Surrogate-model predictions

We ran ML-hybrid DFT (HSE06) on the N(Si)–O(C) center in 4H-SiC and found that its pair binding energy (energy cost of separating the pair) for neutral defects is 3.01 eV.

When the Ca(La)–Zn(La) center in rhombohedral LaAlO₃ (space group R3̄c) is calculated with ML-predicted hybrid DFT (HSE06), the pair binding energy (energy cost of separating the pair) for neutral defects is 0.48 eV.

When the P(Zn)–V(Zn) center in zincite (ZnO) is calculated with ML-hybrid DFT (HSE06), the pair binding energy (energy cost of separating the pair) for (P(Zn)-V(Zn)) (q = +1) from P(Zn) (q = +3) + V(Zn) (q = -2) is 3.13 eV.

We ran ML-hybrid DFT (HSE06) on the B(Hf)–Re(Zr) center in ordered Hf₀.₅Zr₀.₅O₂ (space group Pc) (alloy with ordered site occupancy) and found that its pair binding energy (energy cost of separating the pair) for Fermi level at the conduction band minimum is -0.64 eV.

We ran surrogate hybrid DFT (HSE06) on the Na(Hf)–Nb(Hf) center in monoclinic HfO₂ (space group P2₁/c) and found that its pair binding energy (energy cost of separating the pair) for (Na(Hf)-Nb(Hf)) (q = +1) from Na(Hf) (q = 0) + Nb(Hf) (q = +1) is 0.23 eV.

We ran ML-hybrid DFT (HSE06) on Sn on Ge's site next to interstitial Ni in zinc-blende SiGe (space group F-43m) (an ordered alloy) and found that its pair binding energy (energy cost of separating the pair) for neutral defects is 0.07 eV.

We ran ML-hybrid DFT (HSE06) on Ag on Si's site next to interstitial Be in diamond cubic Si (space group Fd-3m) and found that its pair binding energy (energy cost of separating the pair) for (Ag(Si)-Beᵢ) (q = +1) from Ag(Si) (q = 0) + Beᵢ (q = +1) is 1.45 eV.

When Br on O's site next to C on O's site in alpha-quartz SiO2 (space group P3221) is calculated with ML-estimated hybrid DFT (HSE06), the pair binding energy (energy cost of separating the pair) for neutral defects is 3.35 eV.

When the Li(Si)–Mn(Si) center in beta-Si₃N₄ is calculated with ML-estimated hybrid DFT (HSE06), the pair binding energy (energy cost of separating the pair) for (Li(Si)-Mn(Si)) (q = +1) from Li(Si) (q = 0) + Mn(Si) (q = +1) is 0.88 eV.

We ran ML-hybrid DFT (HSE06) on Si on Ge's site next to interstitial Cr in diamond-cubic Ge (space group Fd-3m) and found that its pair binding energy (energy cost of separating the pair) for (Si(Ge)-Crᵢ) (q = +1) from Si(Ge) (q = 0) + Crᵢ (q = +1) is 0.09 eV.

When a vacancy of O next to interstitial Fe in theta-Al2O3 (space group C2/m) is calculated with estimated hybrid DFT (HSE06), the pair binding energy (energy cost of separating the pair) for neutral defects is 0.9 eV.

We ran ML-hybrid DFT (HSE06) on the N(O)–Liᵢ center in hexagonal La₂O₃ (space group P3̄m1) and found that its pair binding energy (energy cost of separating the pair) for (N(O)-Liᵢ) (q = +5) from N(O) (q = +4) + Liᵢ (q = +1) is -0.26 eV.

We ran ML-hybrid DFT (HSE06) on Be on Al's site next to interstitial N in wurtzite AlN (space group P63mc) and found that its pair binding energy (energy cost of separating the pair) for (Be(Al)-Nᵢ) (q = -2) from Be(Al) (q = -1) + Nᵢ (q = -1) is 0.04 eV.

We ran ML-predicted hybrid DFT (HSE06) on an interstitial C atom adjacent to an interstitial vanadium atom in molybdenite (MoS₂) (space group P6₃/mmc) and found that its pair binding energy (energy cost of separating the pair) for neutral defects is 1.97 eV.

We ran ML-hybrid DFT (HSE06) on Ba on Zr's site next to P on Zr's site in monoclinic ZrO2 (space group P21/c) and found that its pair binding energy (energy cost of separating the pair) for Fermi level at the host's own trapped hole's level is 0.92 eV.

We ran surrogate hybrid DFT (HSE06) on a Sc dopant on a Ga site adjacent to an interstitial vanadium atom in α-GaN and found that its pair binding energy (energy cost of separating the pair) for neutral defects is 0.49 eV.